At the ML-r2SCAN+rVV10 level, CaN₂I₂ (C2/m) shows an effective mass of electrons of 1.1 mₑ. According to ML-r2SCAN+U, RuCa₂Mg₃O₆ (C2/m) has an effective mass of electrons of 2.4 mₑ. At the ML-r2SCAN meta-GGA level, Re₃KO₆F₁₀ (P-1) shows an effective mass of electrons of 31 mₑ. According to ML-r2SCAN+rVV10, ordered K₀.₅RbNa₀.₅Se (P2₁/m) has an effective mass of electrons of 0.3 mₑ. At the ML-r2SCAN+rVV10 level, Rb2CeAcSe4 (P2/m) shows an effective mass of electrons of 24 mₑ. At the ML-r2SCAN+rVV10 level, SnTl₄Br₆ (R-3c) shows an effective mass of electrons of 0.7 mₑ. At the ML-r2SCAN+rVV10 level, BeSr₈Sb₄As₂ (Cmce) shows an effective mass of electrons of 0.8 mₑ. According to ML-r2SCAN+rVV10, ZnCu₂GeTe₄ (I-4) has an effective mass of electrons of 0.25 mₑ. According to ML-r2SCAN, without spin-orbit coupling, over all directions, PuK₃Cs₂O₆ (C2/m) has an effective mass of electrons of 23 mₑ. At the ML-r2SCAN+rVV10, without spin-orbit coupling, over all directions level, CuAgBaS₂ (Cmme) shows an effective mass of electrons of 0.5 mₑ. According to ML-r2SCAN+rVV10, Ge2Si2Se6 (P21/c) has an effective mass of electrons of 0.6 mₑ. At the ML-r2SCAN meta-GGA level, CdCaAsF (P4/nmm) shows an effective mass of electrons of 0.23 mₑ. According to ML-r2SCAN meta-GGA, LaGdScAuO6 (Cm) has an effective mass of electrons of 1.5 mₑ. According to ML-r2SCAN meta-GGA, KMgPO4·H2O (Pc) has an effective mass of electrons of 0.5 mₑ. At the ML-r2SCAN meta-GGA level, Li₂SeO₃ (Cc) shows an effective mass of electrons of 1.8 mₑ. According to ML-r2SCAN meta-GGA, CaGa12O19 (P63/mmc) has an effective mass of electrons of 0.3 mₑ. At the ML-r2SCAN meta-GGA level, spinel cadmium cobaltite shows an effective mass of electrons of 0.9 mₑ. According to ML-r2SCAN meta-GGA, Ba5Sb2O9(O2) (C2/c) has an effective mass of electrons of 1.0 mₑ. At the ML-r2SCAN meta-GGA level, PaAg₃Ca₂O₆ (C2/m) shows an effective mass of electrons of 1.9 mₑ. At the ML-r2SCAN+rVV10 level, Fr₂SiP₂ (Ibam) shows an effective mass of electrons of 0.7 mₑ. At the ML-r2SCAN meta-GGA level, IrCrNa₂Se₄ (I4mm) shows an effective mass of electrons of 0.9 mₑ. According to ML-r2SCAN+rVV10, C₁₀H₄I₂ (P2₁/c) has an effective mass of electrons of 3 mₑ. According to ML-r2SCAN meta-GGA, Cu₂AsHO₅ (C2/m) has an effective mass of electrons of 10 mₑ. According to ML-r2SCAN meta-GGA, CaGeBi₂₂P₂O₄₃ (R-3m) has an effective mass of electrons of 2.2 mₑ. At the ML-HSE06 with spin-orbit coupling where it matters, over all directions level, strontium diarsenate (Pnma) shows an effective mass of electrons of 0.5 mₑ. According to ML-r2SCAN+rVV10, ordered Cs₀.₇₅Rb₀.₂₅Br₃.₇₅Cl₁.₂₅ (Cm) has an effective mass of electrons of 1.2 mₑ. At the ML-r2SCAN+rVV10 level, CaRb₂CsBr₅ (Immm) shows an effective mass of electrons of 0.4 mₑ. At the ML-r2SCAN+U level, Mn₂SiP₄O₁₄ (C2/c) shows an effective mass of electrons of 0.5 mₑ. According to ML-r2SCAN+U, WNiTl₅RbF₁₃ (Pm) has an effective mass of electrons of 1.7 mₑ. According to ML-r2SCAN+rVV10, Ga₃SiCN₃ (P3m1) has an effective mass of electrons of 0.25 mₑ. At the ML-r2SCAN meta-GGA level, CdCaOS (P6₃mc) shows an effective mass of electrons of 0.3 mₑ. According to ML-r2SCAN+rVV10, without spin-orbit coupling, over all directions, C₁₃H₂₀N₂O₅ (C2/c) has an effective mass of electrons of 8 mₑ.